Compound, Space group, Theory, Estimated band gap [eV]
hexagonal TaInO₂, P6₃/mcm, ML-r2SCAN meta-GGA, 0.0
BaGa2Br6, P21/c, ML-r2SCAN+rVV10, 3.8